Within ML-r²SCAN, the (110) face of Sc₂Cr₃B₄ (space group #92) is found to have an average surface stress (f_xx + f_yy)/2 (positive in tension) of 1.29 N/m.